{"compound": "Ca2RuO4", "space_group": "Pbca, orthorhombic", "method": "ML-HSE06 hybrid DFT", "remark": "without LO-TO splitting", "highest phonon wavenumber at q = 0 (without LO–TO splitting) [1/cm]": 706}
{"compound": "Ba3Pt2S9", "space_group": "P-3m1, trigonal", "method": "ML-r2SCAN meta-GGA", "remark": "without LO-TO splitting", "highest phonon wavenumber at q = 0 (without LO–TO splitting) [1/cm]": 455}